Machine-learning estimates, not calculations

According to ML-predicted HSE06, the (B_Hf–K_i) defect complex in m-hafnium(IV) oxide has a binding energy Eb for B_Hf^2- + K_i^+ → (B_Hf-K_i)^- (positive if bound) of 1.72 eV.
According to ML-estimated HSE06, Mg on Si's site next to Sc on C's site in 4H-SiC [P63mc] (remark: shallow levels aren't counted) has a triple donor level (3+/2+) above Ev of 0.04 eV.
According to ML-predicted r²SCAN, Ag_i migration in corundum aluminum(III) oxide [R-3c] (charge state 0) has a migration barrier of 1.31 eV.
At the estimated r²SCAN level, Ni_i migration in tetragonal zirconium(IV) oxide [P42/nmc] (charge state +2) shows a migration barrier of 2.28 eV.